# Neural-network predictions for materials that may not exist

Task: estimate the ML-r2SCAN result for LaZrIr2Zn (space group I-4m2).
Answer: ε″ (interband, 0.75 eV) 45

Q: What does ML-r2SCAN give for Mg7Pt9 (space group P4/mmm)?
A: The ε″ (interband, 0.75 eV) is 46.

Q: What does ML-r2SCAN give for Ba₂Ni₂Sn₃Ge₃ (space group Pm)?
A: The ε″ (interband, 0.75 eV) is 39.

Task: estimate the ML-r2SCAN result for Cu₂AgPt₂Se₂ (space group C2/m).
Answer: ε″ (interband, 0.75 eV) 26

Task: estimate the ML-r2SCAN result for Sc₅Ag₆In (space group Cmmm).
Answer: ε″ (interband, 0.75 eV) 39

Task: estimate the ML-r2SCAN result for Y2ZrPt2In3 (space group Cm).
Answer: ε″ (interband, 0.75 eV) 33

Q: What does ML-r2SCAN give for CaLaRh (space group P4/nmm)?
A: The ε″ (interband, 0.75 eV) is 41.

Q: What does ML-r2SCAN give for NiPt₂ (space group Pnma)?
A: The ε″ (interband, 0.75 eV) is 87.

Task: estimate the ML-r2SCAN result for ScHf₂Co (space group Pnma).
Answer: ε″ (interband, 0.75 eV) 46

Q: What does ML-r2SCAN+rVV10 give for Nb₂PdC₄Te₂ (space group C2/m)?
A: The ε″ (interband, 0.75 eV) is 19.

Q: What does ML-r2SCAN give for Ca3FeSi3 (space group C2/m)?
A: The ε″ (interband, 0.75 eV) is 18.

Task: estimate the ML-r2SCAN result for Cr2FeCoAs4 (space group P-3m1).
Answer: ε″ (interband, 0.75 eV) 27